Neural-network predictions for real and hypothetical materials.

ML-r²SCAN+rVV10 gives bilayer ThNI (remark: this method failed a lab check) an energy per unit area required to separate the layers of 0.277 J/m^2.
ML-r²SCAN+rVV10 predicts that As3 In1 O9 (P2$_{1}$/m) has a predicted bandgap of 2.81 eV.
ML-DFT-r2SCAN predicts that a TaC contact to AlGaN$_{2}$ (10$\bar{1}$0) has an interfacial energy per unit area (γ$_{int}$) of 1.51 J/m^2.
ML-DFT-r2SCAN gives Mg3 S5 Sr2 (R$\bar{3}$m) a high-frequency dielectric constant ε$_{∞}$ (r2SCAN) of 4.81.
ML-DFT-r2SCAN predicts that the (110) face of B1 S4 Sb1 Sn1 (P2$_{1}$) has a γ$_{surf}$ of 0.12 J/m^2.
ML-DFT-HSE06 predicts that Ra8Zn3HgO12 (Imm2) has a predicted bandgap of 2.35 eV.
ML-DFT-HSE06 gives the (11$\bar{2}$0) face of S1 Zn1 (R$\bar{3}$m) (from the bulk band edges) an ionization potential (IP) of 6.65 eV.
an ML model of a dielectric-dependent hybrid with spin–orbit coupling gives the Ba$_{0.5}$Sr$_{0.5}$Sn$_{0.25}$Ge$_{0.75}$O$_{3}$–Ba$_{0.5}$Sr$_{0.5}$TiO$_{3}$ heterointerface on LSAT(001) (remark: this method failed a lab check) a conduction band discontinuity ΔE$_{c}$ (positive if higher in Ba$_{0.5}$Sr$_{0.5}$TiO$_{3}$) of 1.29 eV.